Estimates, from a fitted model

# ML-estimated bandgap [eV]; ML-estimated atomic volume [Å³]; ML-estimated formation enthalpy [eV/atom]; ML-estimated thermal conductivity [W/(cm K)]; ML-estimated Vickers hardness H_V [GPa]
KDyTe4 | 0.92, 33.9, -1.04, 0.010, 1.40
Eu0.98Sr0.02Pd3S4 | 0.79, 18.60, -0.95, 0.023, 3.69
RbAgZrO3 | 3.34, 17.09, -2.35, 0.016, 4.39
K0.8Fe1.536Cu0.064Se2 | 0.58, 24.3, -0.73, 0.018, 1.45
CdTe0.22S0.78 | 1.84, 26.7, -0.70, 0.034, 1.12
Si4P4Rh (P1) | 1.82, 16.87, -0.48, 0.12, 11.4
YbPdO3 | 1.14, 11.57, -2.08, 0.049, 8.7
Rb4CaCuSb2Cl14 | 1.78, 29.8, -1.67, 0.0041, 0.95
AlCuSe6F2 | 1.69, 22.5, -0.87, 0.010, 2.14
Sr0.9Ba0.1Pd3O6 | 0.47, 12.10, -1.11, 0.041, 7.7
BaSe2P4 | 1.90, 25.4, -0.75, 0.015, 2.43
La1.97Tb0.03SO2 | 4.49, 19.53, -3.63, 0.056, 5.01
Nd2HBrO2 | 4.10, 17.19, -2.91, 0.028, 4.70
CsKTiO3 | 4.14, 18.33, -2.68, 0.013, 3.42
KBaSc5O9 | 4.97, 13.51, -3.62, 0.028, 9.4
Si0.9Ge0.1O2 | 7.74, 12.76, -3.02, 0.041, 10.6
Lu(GaS2)3 | 2.95, 21.7, -1.28, 0.015, 4.13
CdSeF | 2.23, 19.62, -1.35, 0.013, 1.55
Cu3NaCa2O6 | 1.29, 11.92, -1.78, 0.040, 6.0
TlFeAgI4 | 2.53, 36.3, -0.45, 0.0038, 0.77
Cs2Cd3Sn3Ag6S13 | 2.03, 25.6, -0.58, 0.0051, 1.72
Ag3PSe4 | 1.60, 23.8, -0.17, 0.0033, 1.22
orthorhombic CdZnSiS4 (Fdd2, #43) | 3.51, 21.9, -0.89, 0.017, 3.13
KSn2Cl5 | 3.86, 28.4, -1.40, 0.0063, 0.446
Cs2MnBiCl6 | 2.80, 31.1, -1.70, 0.0048, 0.98
triclinic HoClH5CO7 (P-1, #2) | 6.31, 10.74, -1.54, 0.011, 1.38
Ga2SnTe | 0.62, 29.4, -0.23, 0.053, 2.71
Cu0.5GePb1.75S3.9Si0.1 | 1.62, 23.5, -0.50, 0.0054, 1.75
La0.98Y0.02Ag0.4S2 | 2.14, 23.0, -1.92, 0.011, 2.82
BiCu2SiTe4 | 0.63, 27.8, -0.18, 0.013, 1.92
Ta2CaH2O7 | 4.21, 11.32, -2.68, 0.018, 7.1
Sr3IrO7 | 0.88, 14.21, -2.16, 0.022, 6.6